ML-r²SCAN gives tetragonal MnZrCoRh (space group No. 99) a reflectivity (450 nm) of 51 %.
ML-r²SCAN gives monoclinic TiW$_3$C$_4$ (space group No. 8) a reflectivity (450 nm) of 48 %.
ML-r²SCAN gives orthorhombic Ca$_2$Y$_6$Si$_5$Ni$_{15}$Au$_4$ (space group No. 65) a reflectivity (450 nm) of 49 %.
ML-r²SCAN gives triclinic Mg$_4$Co$_4$Sn$_3$Ge (space group No. 2) a reflectivity (450 nm) of 46 %.
ML-r²SCAN predicts that rhombohedral In$_6$Ga$_7$ (space group No. 166) has a reflectivity (450 nm) of 91 %.
ML-r²SCAN gives rhombohedral Th$_3$BiN (space group No. 166) a reflectivity (450 nm) of 47 %.
ML-r²SCAN gives CoNi2 (space group C2/m) a reflectivity (450 nm) of 65 %.
ML-r²SCAN predicts that TcFe14Co (space group Fm-3m) has a reflectivity (450 nm) of 54 %.
ML-r²SCAN gives NiMn3Pt4 (space group I4/mmm) a reflectivity (450 nm) of 61 %.
ML-r²SCAN predicts that triclinic Tb$_2$Ag$_2$RuPt$_{10}$Rh (space group No. 1) has a reflectivity (450 nm) of 60 %.
ML-r²SCAN predicts that ZrScTa6Si4Ge4 (space group Pm-3m) has a reflectivity (450 nm) of 48 %.
ML-r2SCAN+rVV10 predicts that SrOMn (space group P3m1) has a reflectivity (450 nm) of 29 %.